Machine-learning estimates, not calculations

| compound | functional | remark | work of separation [J/m²] |
|---|---|---|---|
| Im-3m W(100) on R-3m Bi4Se3(0001) | ML-r²SCAN+rVV10 | - | 2.58 |
| cubic TiN (100) with a cubic HoTl (110) overlayer | ML-r²SCAN+rVV10 | - | 1.67 |
| trigonal Ag2F (10-10) with a cubic PrCd (100) overlayer | ML-r²SCAN+rVV10 | - | 3.17 |
| Pm-3m RuAl(111) on P3121 Se(10-10) | ML-r²SCAN+rVV10 | this method failed a lab check: work of separation | 3.52 |
| cubic PbS (100) with a cubic ScAl3 (110) overlayer | ML-r²SCAN+rVV10 | this method failed a lab check: work of separation | 1.47 |
| Ibam SiSe2(010) on Pm-3m BaSnO3(110) | ML-r²SCAN+rVV10 | - | 0.34 |
| cubic PaIr3 (110) with a tetragonal MnPt (001) overlayer | ML-r²SCAN+rVV10 | - | 4.98 |
| TaN-terminated TaN (10−11) (tungsten carbide structure) with a Li (110) overlayer | ML-r²SCAN+rVV10 | this method has passed no lab check, and failed one on pairs that react | 2.34 |
| tetragonal FePt (001) with a hexagonal V2GaC (0001) overlayer | ML-r²SCAN+rVV10 | - | 5.58 |
| tetragonal Ba2OTe (001) with a cubic FeRh (111) overlayer | ML-r²SCAN+rVV10 | this method failed a lab check: work of separation | 1.14 |
| CaTiO3 (100) (orthorhombic perovskite type) with a CuPd (110) overlayer | ML-r²SCAN+rVV10 | this method failed a lab check: a work of adhesion's change between two substrates | 1.09 |
| Ca(111) on VN(001) (rock salt structure) | ML-r²SCAN+rVV10 | this method has passed no lab check, and failed one on pairs that react | 1.56 |
| Ta2B (101) (CuAl2 type) with a RuAl (110) overlayer | ML-r²SCAN+rVV10 | this method has passed no lab check, and failed one on pairs that react | 4.43 |
| hexagonal CaAgAs (0001) with a cubic Al (111) overlayer | ML-r²SCAN+rVV10 | this method failed a lab check: work of separation | 0.71 |
| tetragonal MnIr (101) with an orthorhombic CoGe2 (110) overlayer | ML-r²SCAN+rVV10 | - | 3.41 |
| LiGaO2 (100) (β-NaFeO2 type) with a Ti (0001) overlayer | ML-r²SCAN+rVV10 | this method failed a lab check: a work of adhesion's change between two substrates | 3.02 |
| monoclinic LaNbO4 (22-1) with a trigonal Mg3Sb2 (10-11) overlayer | ML-r²SCAN+rVV10 | - | 0.98 |
| cubic Ni (111) with an orthorhombic NbB (001) overlayer | ML-r²SCAN+rVV10 | - | 4.29 |
| cubic GaP (110) with a cubic Bi2Sn2O7 (110) overlayer | ML-r²SCAN+rVV10 | - | 0.91 |
| Cmcm Sr2Ta2O7(010) on Cmcm DyCl3(010) | ML-r²SCAN+rVV10 | - | 0.33 |
| hexagonal ScB2 (0001) with a monoclinic Pd5B2 (100) overlayer | ML-r²SCAN+rVV10 | - | 4.06 |
| P-3m1 SnS2(0001) on R-3m B6As(0001) | ML-r²SCAN+rVV10 | - | 1.88 |
| WSi2 (101) (molybdenum disilicide type) with a Na (110) overlayer | ML-r²SCAN+rVV10 | this method has passed no lab check, and failed one on pairs that react | 1.57 |
| MgB2 (10−11) (aluminium diboride type) with an Ir (001) overlayer | ML-r²SCAN+rVV10 | this method has passed no lab check, and failed one on pairs that react | 4.56 |
| cubic Rh (110) with a cubic TiRu (110) overlayer | ML-r²SCAN+rVV10 | - | 5.1 |
| orthorhombic SrCO3 (001) with a hexagonal WN (0001) overlayer | ML-r²SCAN+rVV10 | this method failed a lab check: work of separation | 0.8 |
| cubic ZnFe2O4 (100) with a tetragonal TaMoN (001) overlayer | ML-r²SCAN+rVV10 | this method failed a lab check: work of separation | 2.58 |
| cubic Cs (100) with a tetragonal YSi2 (001) overlayer | ML-r²SCAN+rVV10 | - | 1.07 |
| Fm-3m Ir(111) on Pm-3m ZrIr3(100) | ML-r²SCAN+rVV10 | - | 5.41 |
| cubic SrTiO3 (100) with an orthorhombic Ru5Si3 (100) overlayer | ML-r²SCAN+rVV10 | this method failed a lab check: work of separation | 1.88 |
| cubic Co3O4 (100) with a tetragonal BaHfN2 (001) overlayer | ML-r²SCAN+rVV10 | - | 2.73 |
| monoclinic Sr2Ru3O10 (10-1) with a hexagonal NbAu2 (10-10) overlayer | ML-r²SCAN+rVV10 | - | 5.16 |